Estimates from a network trained on simulations for known or invented materials (not first-principles results)

## NaSbO3/PbZrxGe1−xO3 (x = 0.25) heterojunction on a (001) KTaO3 substrate
an ML model of a dielectric-dependent hybrid with spin–orbit coupling results
remark: this method failed a lab check
ΔEv (NaSbO3 relative to PbZr0.25Ge0.75O3): -1.40 eV

## a-Ga0.55Si0.45Ox
ML-r2SCAN meta-GGA results
remark: a learned potential made the glass
form. energy: -2.58 eV atom⁻¹

## a-SiYOx (Si:Y = 86:14)
ML-HSE06 hybrid DFT results
remark: a learned potential made the glass
predicted band gap including tail states: 6.06 eV

## rhombohedral TaMg4Pd4GeSb3 (space group R3m)
ML-r2SCAN+rVV10, from the Fermi surface results
average plasma frequency ωp: 2.92 eV